Approximate values from a learned model for known or invented materials.

[ML-hybrid DFT (HSE06)] Ca2Zr3Ti3Ni6Bi4O26 [P42/mmc]: predicted E_gap = 2.87 eV
[ML-r2SCAN+rVV10] copper (111) coating on rutile-type magnesium fluoride (101) (remark: this method failed a lab check): interfacial work of separation = 0.49 J m⁻²
[ML-HSE06 with spin–orbit coupling] interface of InxGa1−xAs (x = 0.8125) with Al0.6875Ga0.3125As0.9375P0.0625, pseudomorphic on GaAs(001) (remark: this method failed a lab check): band offset VBM(In0.8125Ga0.1875As) − VBM(Al0.6875Ga0.3125As0.9375P0.0625) = 0.67 eV
[ML-r2SCAN+rVV10] CsCd(CO2)3 [P2/m]: bulk modulus B = 36.0 GPa
[ML-DFT (r2SCAN)] Y2MgB2SeS6 [P21/m]: shear elastic modulus = 28.8 GPa
[ML-DFT (r2SCAN)] AgZnGaTe3 [Cm]: electronic dielectric permittivity εel (r2SCAN meta-GGA) = 9.5
[ML-r2SCAN+U+rVV10] BaUCl6 [R-3]: conduction-band effective mass = 19.4 m0
[ML-HSEsol] HgBSiAs3 [Cc] (remark: without LO-TO splitting): ω_max(Γ) = 645 cm^-1
[ML-r2SCAN with HSE06 band edges] Ni3Ge/zinc oxide (0001) (remark: this method failed a lab check): φBn = 0.33 eV
[ML-r2SCAN+rVV10] Ta2Se/monolayer zirconium disulfide contact: energy per unit area to separate the interface into unrelaxed slabs = 0.43 J m⁻²
[ML-DFT (r2SCAN)] a-Si29.3Na9.8O56.1N4.9 (remark: a learned potential made the glass): static relative permittivity εr = 5.35
[ML-DFT (r2SCAN)] CuBe2AlSe4 [I-42m], (101) surface, from the bulk band edges: IP = 5.47 eV
[ML-r2SCAN with HSE06's shift] a-Zr25.6La15O30.9N28.5 (remark: a learned potential made the glass; this method failed a lab check): predicted Tauc optical gap = 3.01 eV
[ML-DFT (r2SCAN)] NbPd3/4H-SiC (0001): specific interface energy γi = 1.27 J m⁻²
[ML-r2SCAN+rVV10] K3Bi2 [C2/c]: bulk modulus B = 15.3 GPa
[an ML model of a learned potential] amorphous Si96Al4 oxynitride with 8% N: ρ_mass = 2.30 g/cm³
[an ML model of a dielectric-dependent hybrid with spin–orbit coupling] interface of β-(InxGa1−x)2O3 (x = 0.25) with β-Ga2O3, pseudomorphic on β-Al1.25Ga0.75O3(010) (remark: this method failed a lab check): band offset VBM(β-In0.5Ga1.5O3) − VBM(β-Ga2O3) = 0.13 eV
[ML-DFT (r2SCAN)] amorphous hafnium titanium bismuth aluminum oxide (Hf0.48Ti0.24Bi0.18Al0.1O1.86) (remark: a learned potential made the glass): static relative permittivity εr = 21.5
[ML-r2SCAN+rVV10] Mn5GePo3 [P4/nmm]: ΔEf = -0.21 eV/atom
[ML-hybrid DFT (HSE06)] Y4NbO8I [Pbcn]: predicted E_gap = 3.86 eV
[ML-r2SCAN with HSE06 band edges] Rh2Sb on Si(111), with segregated Sc (remark: this method failed a lab check): φBn = 0.50 eV
[ML-DFT (r2SCAN)] Pd3CuZn [Cmcm]: Drude plasma frequency = 5.45 eV
[ML-DFT (r2SCAN)] 3C-silver, Sn at infinite dilution: solution energy E_sol (elemental solute reference) = 0.04 eV
[ML-r2SCAN+rVV10] indium (101)/monolayer molybdenum ditelluride contact: energy per unit area to separate the interface into unrelaxed slabs = 0.45 J m⁻²